ML-DFT-r2SCAN gives La3RuIn in #11 a mean interband ε2 from 800 to 2500 nm of 39. ML-DFT-r2SCAN gives ZrCu5In2 in #123 a mean interband ε2 from 800 to 2500 nm of 29. ML-DFT-r2SCAN predicts that ordered Ba0.5Sr0.5In in #123 has a mean interband ε2 from 800 to 2500 nm of 23. ML-DFT-r2SCAN gives Pr2Sn3Bi in #38 a mean interband ε2 from 800 to 2500 nm of 37. ML-DFT-r2SCAN gives La8Ru3Au2 in Cmmm a mean interband ε2 from 800 to 2500 nm of 40. ML-DFT-r2SCAN gives ZrAl5 in #140 a mean interband ε2 from 800 to 2500 nm of 49. ML-DFT-r2SCAN gives Sc2Pt2Zr3Si in Cm a mean interband ε2 from 800 to 2500 nm of 43. ML-DFT-r2SCAN gives Sr3Sn2Au9 in #71 a mean interband ε2 from 800 to 2500 nm of 46. ML-DFT-r2SCAN gives La2Rh4Ge3Si in P-4m2 a mean interband ε2 from 800 to 2500 nm of 38. ML-DFT-r2SCAN gives Sr2RhPt3Ga4 in #115 a mean interband ε2 from 800 to 2500 nm of 43. ML-DFT-r2SCAN gives Cr2NiRh in #59 a mean interband ε2 from 800 to 2500 nm of 51. ML-DFT-r2SCAN gives Sr3Er3Ta3Sn3O5 in #139 a mean interband ε2 from 800 to 2500 nm of 9. ML-DFT-r2SCAN gives Co7GeIn2 in #139 a mean interband ε2 from 800 to 2500 nm of 39. ML-DFT-r2SCAN predicts that Ca3Mg12V7NiIr3 in #166 has a mean interband ε2 from 800 to 2500 nm of 39. ML-DFT-r2SCAN gives Ca2ZnGa in P21/m a mean interband ε2 from 800 to 2500 nm of 32. ML-DFT-r2SCAN gives Sr2PtGa2 in Immm a mean interband ε2 from 800 to 2500 nm of 25. ML-DFT-r2SCAN gives YMgRh4Ga2 in P4/mmm a mean interband ε2 from 800 to 2500 nm of 28. ML-DFT-r2SCAN gives MgCoNiSn in F-43m a mean interband ε2 from 800 to 2500 nm of 10. ML-DFT-r2SCAN gives Sc2RhIr9 in #12 a mean interband ε2 from 800 to 2500 nm of 80. ML-DFT-r2SCAN predicts that Sc15Sn6Pd in Pm-3m has a mean interband ε2 from 800 to 2500 nm of 29. ML-DFT-r2SCAN predicts that RbPr2As2 in #139 has a mean interband ε2 from 800 to 2500 nm of 3. ML-DFT-r2SCAN gives Sc2Zn2Pt in #36 a mean interband ε2 from 800 to 2500 nm of 44. ML-DFT-r2SCAN predicts that Ca4La4Nb5Ga5Co2 in #123 has a mean interband ε2 from 800 to 2500 nm of 35. ML-DFT-r2SCAN gives Y3Ru2Zn3 in #63 a mean interband ε2 from 800 to 2500 nm of 41. ML-DFT-r2SCAN gives WPd6Sn in #123 a mean interband ε2 from 800 to 2500 nm of 41. ML-DFT-r2SCAN gives Th4Ga2Ge5 in #10 a mean interband ε2 from 800 to 2500 nm of 39. ML-DFT-r2SCAN gives Zr2CoRh in #123 a mean interband ε2 from 800 to 2500 nm of 33. ML-DFT-r2SCAN predicts that YGa2Zn4 in #139 has a mean interband ε2 from 800 to 2500 nm of 51. ML-DFT-r2SCAN gives Sc4Ni2RhIn in #166 a mean interband ε2 from 800 to 2500 nm of 35. ML-DFT-r2SCAN predicts that Sr2CuGa3Sn4 in #115 has a mean interband ε2 from 800 to 2500 nm of 23. ML-r2SCAN+rVV10 predicts that Ba2BiAs2 in P4/mbm has a mean interband ε2 from 800 to 2500 nm of 20. ML-DFT-r2SCAN predicts that Y4AlInCuSn in #99 has a mean interband ε2 from 800 to 2500 nm of 29.